These calculated values have been blurred a little, so none is exact.

Using approximate r2SCAN meta-GGA, we find that the energy of the lowest-lying structure found with net charge +2 and pair distance 2.72 Å, referenced to the closest pair for B on Be's site next to F on O's site in wurtzite BeO (P63mc) (remark: B_Be–F_O can rearrange into a lower defect) is about -0.44 eV.
For sulfur interstitial migration in diamond-cubic C (neutral charge state), approximate HSE06 hybrid DFT gives the E$_{mig}$ for 3D diffusion as 4.03 eV.
The approximate r2SCAN meta-GGA result for the binding energy (Te$_{\mathrm{P}}^{+}$ + V$_{\mathrm{Ga}}^{0}$ ⇌ (Te$_{\mathrm{P}}$-V$_{\mathrm{Ga}}$)$^{+}$, positive = bound) of the V$_{\mathrm{Ga}}$-Te$_{\mathrm{P}}$ associate in GaP (remark: v_Ga can rearrange into a lower defect) is 1.17 eV.
The binding energy (Si$_{\mathrm{Ga}}^{+}$ + Si$_{\mathrm{Ga}}^{+}$ + 2 e⁻ ⇌ (Si$_{\mathrm{Ga}}$-Si$_{\mathrm{Ga}}$)$^{0}$, positive = bound) for the Si$_{\mathrm{Ga}}$-Si$_{\mathrm{Ga}}$ associate in GaP, according to approximate HSE06 hybrid DFT, is 0.37 eV.
